Estimates, from a fitted model

Columns: ML-estimated band gap [electron-volts]; ML-estimated coefficient of linear thermal expansion [ppm/K]
AgSrB5O9: 3.67, 12.5
MgCdSiSe4: 2.80, 8.7
RbH2(BrO3)3: 5.15, 49.8
MgZnCd2Se4: 2.45, 5.4
Si3SnSbH7SeO: 2.46, 17.9
Tm3Ta3Ti3Nb4O28: 3.40, 6.4
Y2Cd4Te5S2: 1.54, 10.6
Br2Fe3O8: 2.06, 16.4
Ba0.95Tl0.05Lu2Te4: 1.38, 13.2
Pd2N3: 0.97, 10.8
Ni0.06Ge0.94O: 2.37, 12.3
TiClO0.99S0.01: 1.94, 15.4
Sr0.1Li2Ca1.76Nb3O10: 3.80, 12.6
Nb6VAs3O25: 3.16, 5.2
monoclinic Mg0.1Cr0.9F3 (No. 12): 3.81, 16.7
monoclinic Cs3Ta2AsMn11 (No. 9): 1.01, 21.0